* Rh₃NiSe₈(201̄) surface (C2/m, no. 12): ML-r2SCAN+rVV10 γ_surf 0.6 J/m²
* CaMg2Mn2(CN2)5 (C2/m): ML-r2SCAN meta-GGA r2SCAN electronic dielectric constant 3.8